Estimates, from a fitted model

# ML-estimated Debye temperature [kelvins]; ML-estimated bulk modulus B [GPa]; ML-estimated Young's modulus [gigapascals]; ML-estimated formation enthalpy per atom [eV/atom]; ML-estimated shear modulus [GPa]
CePtC2 | 315, 140, 162, -0.46, 63
AlAgP₂O₇ | 513, 90, 130, -2.5, 52
Ti₂SeC | 621, 170, 264, -1.2, 108
Li₃Nb | 303, 34, 33.4, 0.14, 13.6
Zn5Yb | 302, 73, 110, -0.30, 43.6
ZnCr₄GeSb₄As₂ | 304, 79, 115, -0.18, 46.2
Zr6Fe16Si4.9Lu2.1 | 417, 150, 209, -0.49, 82
Ca2Mn2CuAs2S2 | 268, 56, 86, -1.1, 34.7
CrAgTe₂ (R3m) | 142, 46, 47.9, -0.32, 18.0
Ta₄Pd₃S₁₆ (C2/m) | 234, 43, 60, -0.79, 24.1
Al₀.₉₉H₀.₀₁ | 427, 76, 76, -0.04, 28.0
TbZr6 | 259, 80, 93, -0.06, 35.6
SrPtP | 259, 100, 105, -1.2, 38.9
Sr₀.₆Ca₀.₄N₂ | 365, 77, 87, -0.56, 33.3
Rb₂P₂Se | 172, 18, 23.7, -0.8, 9.2
Cu₀.₁Ag₀.₉ | 235, 110, 92, 0.02, 33.5